Estimates, from a fitted model

# ML-estimated formation enthalpy [eV/atom]; ML-estimated Debye temperature [K]; ML-estimated bulk modulus K [gigapascals]; ML-estimated total thermal conductivity [W m⁻¹ K⁻¹]
ZrCdEu4Si2O11, -3.26 400 120 2.62
tetragonal SnH2 (I4/mmm), 0.20 200 13 7.9
I2O7, -0.14 270 28 5.6
CuCl3, -0.59 180 13 1.68
Na2Mo3O10, -2.05 320 42 2.98
Sc2SnTe, -1.10 270 60 14.2
Sr3Ca4ZnSn4, -0.67 250 37 0.92
Ba3Mo2O9, -2.77 280 66 2.02
Tl8S9, -0.28 140 26 0.66
Cs3GaN2, -0.26 140 24 1.14
GeCu2, -0.03 320 120 58
CuMgCl4, -1.46 220 19 1.67
AgFO4, -0.20 230 21 2.26
Mn4BeZn3As4S14, -0.68 270 43 1.46
Ag0.74Ge0.26, 0.03 220 100 44.9
O5Si3, -2.95 490 42 10.2
Ir3Se2, -0.10 270 170 17.1
orthorhombic Gd0.97Yb0.03CoO2.968 (Pnma), -2.60 470 180 4.93
LiAgS, -0.78 270 54 1.16
K2BaCr6CuS12, -1.12 320 66 1.40
Pm-3m LaBr, -1.62 210 51 22.7
Nb0.687Mo0.229B2, -0.65 830 280 67
P21212 Ta2Te3O11, -1.97 260 41 2.11
Ce5As2S9Cl3, -1.88 260 50 0.99